Machine-learning estimates for possibly hypothetical materials (not first-principles results)

SiAs2Se5 (space group No. 12) was studied in ML-r2SCAN+rVV10, where its estimated bandgap equals 0.8 eV. Within ML-r2SCAN, the (230) face of LaGe2NbN4 (space group No. 31) (from the bulk band edges) is found to have an ionization energy of 4.0 eV. Ta3Pt/Al2O3, interfacial oxygen 2 nm⁻² was studied in ML-r2SCAN (remark: a learned potential made the glass; this method failed a lab check), where its effective workfunction Φ_eff equals 4.1 eV. Within ML-r2SCAN, the (111) face of HfTaB3 (space group No. 63) is found to have a workfunction of 4.1 eV. Within ML-r2SCAN+rVV10, Ac2MgSiN4 (space group No. 62) is found to have a Tr(κL)/3 of the isotopically pure material at 300 K (BTE, r2SCAN functional) of 3 W m⁻¹ K⁻¹. amorphous Hf68Au13Zr11Ta8 oxide was studied in ML-r2SCAN+rVV10 (remark: a learned potential made the glass), where its gravimetric density equals 9.0 g cm⁻³. Within an ML model of a dielectric-dependent hybrid + spin-orbit coupling, PbZrO3/Ba0.5Pb0.5Sn0.25Ti0.75O3, strained to La0.5Bi0.5ScO3 (001) (remark: this method failed a lab check) is found to have a ΔEc (Ba0.5Pb0.5Sn0.25Ti0.75O3 relative to PbZrO3) of -0.9 eV. non-crystalline As–Sb–P (20 at.% As, 36 at.% Sb and 44 at.% P) was studied in ML-r2SCAN+rVV10 (remark: a learned potential made the glass), where its elastic modulus equals 34 GPa. Hg2PdF8 (space group No. 12) was studied in ML-r2SCAN, where its E_form equals -1.5 eV/atom. Within ML-r2SCAN with HSE06 band edges, a magnesium-for-yttrium substitution (MgY) in yttrium fluoride (space group No. 176) (in the growth regime where the defect forms most readily) (remark: further charges may be stable) is found to have a formation energy with the Fermi level at midgap of -0.6 eV. Ti4SiC2S (space group No. 187) was studied in ML-r2SCAN, where its E_form equals -1.1 eV/atom. The (210) surface of CaSiO3 (space group Pnma) (from the bulk band edges) was studied in ML-r2SCAN, where its ionization energy equals 6.5 eV. Within ML-RPBE, the (001) face of NbCr4SiAs6O (space group No. 129) is found to have an adsorption energy of atomic hydrogen at the GGA-RPBE level of -0.2 eV. Within ML-r2SCAN, CsSc(CO3)2 (space group C2/c) is found to have an effective mass of a hole (m*h) of 5 m_0. Within ML-r2SCAN, Hf3W/HfSiO4 (remark: a learned potential made the glass) is found to have a rigid work of separation of 2.9 J/m^2. The hydrogen interstitial (H_i) in Na2CuSiO4 (space group No. 84) was studied in ML-r2SCAN with HSE06 band edges (remark: further charges may be stable), where its E(0/+) - E_VBM equals 2.5 eV. Pnma Ca2Sn(001) on I4/mcm Co2B(211) was studied in ML-r2SCAN+rVV10 (remark: this method failed a lab check), where its W_sep equals 2.3 J/m^2. Sc4Sn4RhS (space group No. 148) was studied in ML-HSE06, where its estimated bandgap equals 0.0 eV. ZrAu2Mg2 (space group No. 12) was studied in ML-r2SCAN, where its estimated bandgap equals 0.0 eV. The (131) face of Sr3PB (space group No. 63) was studied in ML-r2SCAN, where its specific surface energy equals 0.4 J/m^2. Cs2PbCl6(111) contacted by Pt(111) was studied in ML-r2SCAN+rVV10 with HSE06 band edges (remark: this method failed a lab check), where its n-type Schottky barrier equals 0.0 eV. Within ML-r2SCAN with hybrid band edges, GaN covered by Al0.9Ge0.1O1.55 (remark: a learned potential made the glass; this method failed a lab check) is found to have a CBO (Al0.9Ge0.1O1.55 relative to GaN) of 2.3 eV. R-3m Bi2Te3(0001) on P4/nmm InBi(001) was studied in ML-r2SCAN+rVV10 (remark: this method failed a lab check), where its W_sep equals 0.3 J/m^2. Within ML-r2SCAN, non-crystalline hafnium silicon oxide (Si/(Hf+Si) = 0.32) (remark: a learned potential made the glass) is found to have a static relative permittivity of 13.